Surrogate-model predictions

{"compound": "ZrO2", "space_group": "P42/nmc", "system": "Ta migration by the vacancy mechanism, tetragonal, on Zr's site, paired with a vacancy of Zr, charge -3", "method": "estimated HSE06", "long-range migration barrier [eV]": 3.54}
{"compound": "InGaZnO4", "space_group": "P2/m", "system": "Be substituting for In in the first coordination shell of Al occupying one Zn site, an ordered alloy", "method": "ML-HSE06", "remark": "shallow levels aren't counted", "+2/+1 charge-state transition energy above the VBM [eV]": 0.07}